Os(0001)–CoSi2(111) interface by ML-r²SCAN+rVV10 (remark: this method failed a lab check) → work of separation 4.35 J/m²
NiAl(110)–La2SiO5(−101) interface by ML-r²SCAN+rVV10 (remark: this method failed a lab check) → work of separation 1.05 J/m²
Re(0001) on NaCl(001) (rock salt structure) by ML-r²SCAN+rVV10 (remark: this method failed a lab check) → work of separation 0.44 J/m²
Sr(111)–SnO2(101) interface by ML-r²SCAN+rVV10 (remark: this method failed a lab check) → work of separation 3.12 J/m²
Pd(111)–C49-structured TiSi2(001) interface by ML-r²SCAN+rVV10 (remark: this method failed a lab check) → work of separation 4.55 J/m²
CuPd(110)–TeO2(100) interface by ML-r²SCAN+rVV10 (remark: this method failed a lab check) → work of separation 0.79 J/m²
Ta(110)–CaCO3(10−14) interface by ML-r²SCAN+rVV10 (remark: this method failed a lab check) → work of separation 0.95 J/m²
Ag(111)–Al-terminated Nb2AlC(0001) interface by ML-r²SCAN+rVV10 (remark: this method failed a lab check) → work of separation 2.64 J/m²
CoAl(110) on Al-ended Ti2AlN(0001) (211 MAX structure) by ML-r²SCAN+rVV10 (remark: this method failed a lab check) → work of separation 3.60 J/m²
Rh(111)–Zr-terminated CaZrO3(010) interface by ML-r²SCAN+rVV10 (remark: this method failed a lab check) → work of separation 1.70 J/m²
CuPd(110) on KTaO3(110) (cubic perovskite structure) by ML-r²SCAN+rVV10 (remark: this method failed a lab check) → work of separation 0.93 J/m²
Sr(111)–CuAlO2(01−12) interface by ML-r²SCAN+rVV10 (remark: this method failed a lab check) → work of separation 1.26 J/m²